compound  space group  theory  width of the widest forbidden frequency range between phonon bands [cm⁻¹]
Zn$_{40}$Nb$_7$TiCa$_2$  P2/c  ML-r²SCAN  4
AgHoTe2  R-3m  ML-r2SCAN+rVV10  0
BiMnInI6  P-31c  ML-r2SCAN+U  7
MnCrNi6TeO15  P-31c  ML-r2SCAN+U  11